Machine-learning estimates, not calculations

Compound & System & Theory & Result \\
\hline
diamond cubic Si & W on the Si sublattice immediately neighbouring the Sn_Si substitutional defect & ML-estimated HSE06 & binding energy (positive if they attract) (Sn_Si(0) + W_Si(+2) → Sn_Si–W_Si(+2)) 0.28 eV \\
crystalline InGaZnO4, with Ga and Zn ordered in rows & B on In's site next to Na on In's site & surrogate HSE06 & binding energy of the pair in charge state 0 1.03 eV \\
β-Ga2O3 & Li on Ga's site next to Mo on Ga's site & ML-HSE06 & binding energy of the complex formed via Li_Ga(-2) + Mo_Ga(+2) → Li_Ga–Mo_Ga(0) 1.9 eV \\
SiGe, ordered as zinc blende (the real alloy is random) & one F atom in an interstitial position in the first coordination shell of substitutional O on the Ge site & ML-HSE06 & binding energy (positive if they attract) (Fermi level at mid-gap) 2.1 eV \\
wurtzite GaN & nearest-neighbour configuration of substitutional Li on the Ga site and Sn substituting for Ga & surrogate HSE06 & binding energy (positive if they attract) (between neutral defects) 3.23 eV \\
B4 ZnO & complex formed by interstitial Li and interstitial vanadium & surrogate hybrid DFT (HSE06) & binding energy E$_b$ (positive = bound) for E$_F$ at the CBM -0.29 eV \\
diamond & substitutional Zn on the C site directly beside As at a site normally held by C & ML-predicted HSE06 & binding energy of the pair in charge state -1 1.85 eV \\
Hf0.5Zr0.5O2 in hafnia's polar orthorhombic form, with Hf and Zr in alternate (001) planes & Fe on Hf's site next to Sb on Hf's site & ML-predicted HSE06 & defect-pair binding energy for Fe_Hf(+1) + Sb_Hf(+1) → Fe_Hf–Sb_Hf(+2) -0.06 eV \\
α-quartz SiO2 & C_O-Li_Si complex & ML-estimated HSE06 & neutral complex dissociation energy 6.4 eV \\
wurtzite BeO & Sc on the Be site next to Si replacing a Be atom & ML-predicted HSE06 & binding energy of the complex formed via Sc_Be(-1) + Si_Be(-2) → Sc_Be–Si_Be(-3) 1.68 eV \\
zinc-blende CdTe & B-on-Cd substitution and a vacancy left by a missing Cd atom side by side & surrogate HSE06 & binding energy when E_F lies at the valence band's top 0.24 eV \\
InP & Hf substituting for In next to interstitial vanadium & estimated HSE06 & binding energy (positive if they attract) (Hf_In(+1) + vanadium_i(0) → Hf_In–vanadium_i(+1)) 0.22 eV \\